Surrogate-model predictions

{"compound": "Si", "system": "Cr–S complex (Cr_i–S_Si)", "method": "ML-HSE06", "remark": "shallow levels aren't counted", "(0/+) level relative to the valence band maximum [eV]": 0.97}
{"compound": "o-HfO2", "space_group": "#29", "system": "Nb–Hf complex (NbHf–HfO)", "method": "ML-estimated HSE06", "binding energy of the complex (Fermi energy at the conduction band edge, positive = bound) [eV]": 1.27}
{"compound": "GaP", "system": "Zn–Se complex (ZnGa–SeP)", "method": "surrogate HSE06", "binding energy of the complex (Se_P (q = +1) + Zn_Ga (q = -1) → (Se_P–Zn_Ga) (q = 0), positive = bound) [eV]": 0.59}
{"compound": "θ-Al2O3", "system": "vacancy–Te complex (VO–TeO)", "method": "ML-estimated HSE06", "binding energy of the complex (Te_O (q = +2) + V_O (q = +2) → (Te_O–V_O) (q = +4), positive = bound) [eV]": -0.64}
{"compound": "β-Si3N4", "space_group": "#176", "system": "O–Se complex (O_i–Se_N)", "method": "ML-predicted HSE06", "binding energy of the complex (Se_N (q = +1) + O_i (q = -2) → (Se_N–O_i) (q = -1), positive = bound) [eV]": 2.01}
{"compound": "α-quartz SiO2", "space_group": "#154", "system": "H–P complex (H_i–P_O)", "method": "surrogate HSE06", "binding energy of the complex (P_O (q = +1) + H_i (q = +1) → (P_O–H_i) (q = +2), positive = bound) [eV]": -0.43}
{"compound": "2H-MoS2", "space_group": "#194", "system": "La–F complex (LaMo–FS)", "method": "ML-estimated HSE06", "binding energy of the complex (F_S (q = +1) + La_Mo (q = -1) → (F_S–La_Mo) (q = 0), positive = bound) [eV]": 1.55}
{"compound": "monoclinic Ga2O3", "system": "Mn–In complex (Mn_i–In_Ga)", "method": "surrogate HSE06", "binding energy of the complex (In_Ga (q = 0) + Mn_i (q = +2) → (In_Ga–Mn_i) (q = +2), positive = bound) [eV]": -0.06}